# Output of a DFT surrogate (not simulated directly)

We ran ML-r2SCAN on ClSr6Ir (C2/c) and found that its predicted band-gap energy (incl. SOC) is 0.0 eV.

We ran ML-r2SCAN on Sr5Ni5Bi (P-6m2) and found that its optical dielectric constant (imaginary part, 633 nm) is 13.

When GaPd3Sr2Ge4 (P-4m2) is calculated with ML-r2SCAN, the R(633 nm) is 60 %.

We ran ML-r2SCAN on BeCu2GeS4 (I-42m) and found that its effective d33 along the optimum direction is 1 pC/N.

When Zn2MgAg2 (C2/m) is calculated with ML-r2SCAN, the volume per atom is 16 Å3/atom.

When Nb7B2 (P4/m) is calculated with ML-r2SCAN, the mean acoustic wave velocity is 3.4 km s⁻¹.

When V3Fr3O8 (P-3m1) is calculated with ML-r2SCAN+U shifted to the HSE06 gap, the photovoltaic efficiency limit of a 0.5 μm film from direct optical transitions is 2 %.

When TiTe2 (P-6m2) is calculated with ML-r2SCAN+rVV10, the cohesive energy including spin-orbit coupling is 3.9 eV/atom.

We ran ML-r2SCAN+rVV10 on Rh2CsTe3 (R-3m) (temperature: 300 K) and found that its median mean free path (MFP) of heat-conducting phonons is 15 nm.

When FeMg4 (I4/mmm) is calculated with ML-r2SCAN, the elastic stiffness constant C11 is 87 GPa.

When FeSnSbO6 (P42nm) is calculated with ML-r2SCAN+U and HSE06, the refractive index (RI) is 2.1.

When MnNaTe2 (P-3m1) is calculated with ML-r2SCAN, the magnitude of the spin polarisation of the Fermi-level density of states is 99 %.